Machine-learning estimates for real and hypothetical materials (not simulated directly):

| Formula | Symmetry | System | Method | Result |
|---|---|---|---|---|
| Ta2S5 | #57 | - | ML-r2SCAN+SOC | valence spin splitting coefficient α 0.0000 eV Å |
| Ba5Cu2Ni5Pt2 | #12 | - | ML-r²SCAN | longitudinal sound speed 3.15 km/s |
| CaAu8Mg4 | #139 | - | ML-r²SCAN | cohesive energy 3.36 eV/atom |
| dipotassium ditelluride | #12 | 300 K | ML-r2SCAN+rVV10 | tunnelling percent of conductivity 12.3 |
| Cs2NaGdI6 | P1 | - | ML-r2SCAN+rVV10 | distance to the next conduction band of its spin 0.03 eV |
| Ta6Mn2Ga3AuC4 | #156 | - | ML-r²SCAN | Young's modulus 268 GPa |
| C7H5CdN3O2 | #14 | - | ML-r2SCAN+SOC | valence spin splitting 0.00 meV |
| PaNi3Sb3PbO14 | #15 | - | ML-r2SCAN+U | largest spin moment within a sphere 1.72 μB |
| YFe2Si2 | #139 | - | ML-r²SCAN | resistivity times mean free path 19.1 ×10⁻¹⁶ Ω m² |
| LiGeIO6 | P6322 | - | ML-r²SCAN | highest polar longitudinal frequency 769 cm-1 |
| Cd2GeSiP4 | #82 | - | ML-r²SCAN | ionic permittivity 2.40 |
| HRuO3 | #148 | - | ML-r²SCAN | vibrational free energy (200 K) 109.7 meV/atom |